Rough figures, taken from calculations and perturbed at random

- cubic Sc2O3, nearest-neighbor pair of a vacancy on the scandium site and substitutional fluorine on the oxygen sublattice: approximate HSE06 (remark: the host may rearrange around F_O–v_Sc(+1)) ε(+1/-2) − E_V 1.81 eV
- monoclinic HfO2, vacancy of Hf next to a vacancy of O: approximate HSE06 transition level for -2/-3 relative to the VBM 4.82 eV
- wurtzite GaN, P on the N site paired with a N interstitial: approximate HSE06 (remark: P_N–N_i(+3) has rearranged away from the named sites) energy of the +3/+1 transition above the valence band top 1.56 eV
- bulk hexagonal BN, nearest-neighbour configuration of B occupying one N site and an extra H atom between lattice sites: approximate HSE06 +1/0 thermodynamic level (from VBM) 0.93 eV
- beta-Ga2O3 in C2/m, Be on the Ga sublattice directly beside the Zn_Ga substitutional defect: approximate HSE06 0/-1 charge-state transition energy above the VBM 1.62 eV